Surrogate-model predictions for possibly hypothetical materials (not simulated directly)

We ran ML-r2SCAN meta-GGA on an isolated Cu impurity in hexagonal rhodium in P6_3/mmc and found that its heat of solution with respect to the pure elemental solute is 0.3 eV.